Estimated by a model fitted to DFT

{"compound": "Fd-3m MgCu2(111) on R-3m SnSb2Te4(0001)", "method": "ML-estimated r²SCAN+rVV10", "remark": "this method failed a lab check: work of separation", "interface separation energy [J m⁻²]": 1.2}
{"compound": "Mg2Sn(110) with a TaSi2(10-10) overlayer", "method": "ML-estimated r²SCAN+rVV10", "remark": "this method failed a lab check: work of separation", "interface separation energy [J m⁻²]": 1.9}
{"compound": "SrMg2Bi2(0001) with a Cr2AlC(0001) overlayer", "method": "ML-estimated r²SCAN+rVV10", "remark": "this method failed a lab check: work of separation", "interface separation energy [J m⁻²]": 2.1}
{"compound": "Y2O3(110) with a K(110) overlayer", "method": "ML-estimated r²SCAN+rVV10", "remark": "this method failed a lab check: work of separation", "interface separation energy [J m⁻²]": 0.5}
{"compound": "Pm-3m LaZn(110) on Pm-3m FeCo(110)", "method": "ML-estimated r²SCAN+rVV10", "interface separation energy [J m⁻²]": 3.1}
{"compound": "P63/mcm Hf5Si3(0001) on P-3m1 Nd2O2Se(0001)", "method": "ML-estimated r²SCAN+rVV10", "remark": "this method failed a lab check: work of separation", "interface separation energy [J m⁻²]": 1.9}
{"compound": "Cu(100) with a ScB2(11-20) overlayer", "method": "ML-estimated r²SCAN+rVV10", "interface separation energy [J m⁻²]": 3.5}
{"compound": "Ba2ZnN2(001) with an AuSn4(010) overlayer", "method": "ML-estimated r²SCAN+rVV10", "remark": "this method failed a lab check: work of separation", "interface separation energy [J m⁻²]": 0.9}
{"compound": "P-6m2 WC(10-10) on P63/mmc Re(0001)", "method": "ML-estimated r²SCAN+rVV10", "interface separation energy [J m⁻²]": 5.7}
{"compound": "P6/mmm TaB2(10-11) on Cmc21 MoP2(111)", "method": "ML-estimated r²SCAN+rVV10", "interface separation energy [J m⁻²]": 2.2}
{"compound": "HfGeO4(112) (scheelite type)–CuAu(101) interface", "method": "ML-estimated r²SCAN+rVV10", "remark": "this method failed a lab check: a work of adhesion's change between two substrates", "work of interfacial separation per unit area [J m⁻²]": 1.2}
{"compound": "Xe(111) with a SiC(110) (F-43m) overlayer", "method": "ML-estimated r²SCAN+rVV10", "interface separation energy [J m⁻²]": 0.2}
{"compound": "GaSb(110) with a CoGe(001) overlayer", "method": "ML-estimated r²SCAN+rVV10", "remark": "this method failed a lab check: work of separation", "interface separation energy [J m⁻²]": 1.9}
{"compound": "MgO(100) with a LaS(100) overlayer", "method": "ML-estimated r²SCAN+rVV10", "remark": "this method failed a lab check: work of separation", "interface separation energy [J m⁻²]": 0.5}
{"compound": "Hf5Ge3(10-10) with a hexagonal La(0001) overlayer", "method": "ML-estimated r²SCAN+rVV10", "interface separation energy [J m⁻²]": 2.6}
{"compound": "ScPt3(100) with a SrAg5(10-10) overlayer", "method": "ML-estimated r²SCAN+rVV10", "interface separation energy [J m⁻²]": 2.8}
{"compound": "La2Hf2O7(110) with a HoMg(110) overlayer", "method": "ML-estimated r²SCAN+rVV10", "remark": "this method failed a lab check: work of separation", "interface separation energy [J m⁻²]": 1.1}
{"compound": "Si3Ge(110) [diamond structure (100)] with a TiAl(101) overlayer", "method": "ML-estimated r²SCAN+rVV10", "remark": "this method failed a lab check: work of separation", "interface separation energy [J m⁻²]": 2.7}
{"compound": "Fm-3m PbS(100) on Fdd2 Sr3As4(110)", "method": "ML-estimated r²SCAN+rVV10", "interface separation energy [J m⁻²]": 0.7}
{"compound": "Pnma TiSi(001) on Pmc21 AlInN2(010) [wurtzite (10-10)]", "method": "ML-estimated r²SCAN+rVV10", "remark": "this method failed a lab check: work of separation", "interface separation energy [J m⁻²]": 2.2}
{"compound": "TiAl(001) with a Ru2B3(10-12) overlayer", "method": "ML-estimated r²SCAN+rVV10", "interface separation energy [J m⁻²]": 5.9}
{"compound": "Re(10-11) with an Au(100) overlayer", "method": "ML-estimated r²SCAN+rVV10", "interface separation energy [J m⁻²]": 3.7}
{"compound": "P42/mnm RuO2(100) on F-43m TmNiSb(110)", "method": "ML-estimated r²SCAN+rVV10", "remark": "this method failed a lab check: work of separation", "interface separation energy [J m⁻²]": 2.9}
{"compound": "ThS2(001) with a TiSi(001) overlayer", "method": "ML-estimated r²SCAN+rVV10", "remark": "this method failed a lab check: work of separation", "interface separation energy [J m⁻²]": 1.3}